# ML estimates for real and hypothetical materials (not calculations)

With ML-r2SCAN+U, we obtain for CrF$_9$PuTl$_3$ (space group Pm, monoclinic) (remark: without LO-TO splitting) a highest-frequency Γ mode without LO–TO splitting of 538 cm-1.
Calculations on dilute-limit In incorporation in face-centered cubic vanadium metal with ML-r2SCAN yield a dissolution energy from the elemental solute of 0.2 eV.
With ML-r2SCAN, we obtain for C$_5$Sm$_4$TiWZr$_4$ (space group P4mm, tetragonal) (remark: 4f levels left out) a predicted energy band gap of 0.0 eV.
Calculations on MgO$_4$Ti$_3$ (space group Cmmm, orthorhombic) with ML-r2SCAN, quasi-harmonic to first order yield a r2SCAN-calculated average linear thermal expansivity at room temperature of 9 ppm/K.